# A fitted model's guesses for known or invented materials

Lu₅BeInO₁₀ [P2₁/c, no. 14] by ML-r2SCAN+U -> estimated slope of the minimum direct gap vs. ln(V/V0) -3.05 eV
Ge₂MnF₈ [P-1, no. 2] by ML-r2SCAN+U+rVV10 -> estimated slope of the minimum direct gap vs. ln(V/V0) 1.12 eV
CrTi₃Ba₈F₂₆ [C2/m, no. 12] by ML-r2SCAN+U -> estimated slope of the minimum direct gap vs. ln(V/V0) 0.70 eV
BaCaSe2O7 [Imm2] by ML-r2SCAN -> estimated slope of the minimum direct gap vs. ln(V/V0) -0.23 eV